Machine-learning estimates, not calculations

According to ML-r²SCAN+rVV10, Ir<sub>2</sub>Si(100)/SnTe(100) (remark: this method failed a lab check: work of separation) has a work of separation per unit area of 2.4 J/m^2.